Estimates only: a machine-learned model predicted what each named method would give, and no value below is a calculation or measurement. Some random noise has been added.

We consider the Sn(100)/CaF2(111) (fluorite structure) interface with B at 6.1 atoms per nm² (remark: not checked against measurements), for which the estimated r2SCAN relaxed work of separation (impurity left on the energetically preferred surface) is 0.0 J/m².
The estimated HSE06 pair binding energy (neutral charge states, negative if unbound) for the Mn_i defect as a nearest neighbour of a single Bi atom replacing C in SiC (P63mc) is 0.49 eV.
For the nearest-neighbour pair of Pd substituting for Ge and one Sb atom in place of a host Ge atom in Ge, we find the estimated HSE06 neutral binding energy (referenced to the two isolated neutral defects, positive if pairing is favoured) to be 1.26 eV.
The estimated HSE06 stepwise interstitial binding energy for the Mg4V complex in Ge (Fd-3m) after capturing an interstitial W atom (remark: all defects neutral) is about 2.7 eV.
For the neutral-pair binding energy of the nearest-neighbour configuration of the Mo_Ge substitutional defect and a single S interstitial in Ge (Fd-3m), estimated HSE06 yields 1.3 eV.
We consider Ni on the Ge sublattice directly beside substitutional Ca on the Ge site in SiGe, ordered as zinc blende (the real alloy is random), for which the estimated HSE06 pair binding energy (energy of the isolated neutral defects minus that of the neutral pair) is 1.52 eV.
Density functional theory with estimated r2SCAN puts the segregation energy (energy change on moving the dopant from inside the semiconductor to its most stable interface site) for one Na atom in an interstitial position at an interface site in the Mg/Si(111) stack (remark: an idealized interface) at -0.5 eV.
Note that the estimated HSE06 association energy (energy released on pairing, with all species neutral) for a complex of one Cd atom in place of a host Ge atom and a single Ag atom replacing Ge at nearest-neighbour separation in SiGe is 0.4 eV.
For the ZrGe2/Ge(111) interface with Sb substituting for Ge (remark: an idealized interface), estimated r2SCAN gives the segregation energy per dopant atom as about -1.47 eV.
With estimated HSE06, the pair binding strength (energy by which the neutral pair lies below its separate neutral constituents) for substitutional Br on the Si site paired with Zn on the Ge sublattice at nearest-neighbour distance in SiGe (F-43m) is 1.9 eV.
Estimated HSE06 pair binding energy for a single Na interstitial in the first coordination shell of a single Ru interstitial in wurtzite ZnO (remark: all defects neutral): 0.93 eV.
What does estimated r2SCAN give for the segregation energy of Zn substituting for Si at the plane of contact between amorphous Al2Hf2O7 and Si(001) (remark: an idealized interface; a learned potential made the glass)? -0.1 eV.
The estimated HSE06 result for the stepwise interstitial binding energy of Ge containing a single Ti interstitial attached to a vacancy with one As on neighbouring lattice sites (remark: all defects neutral) is 3.4 eV.
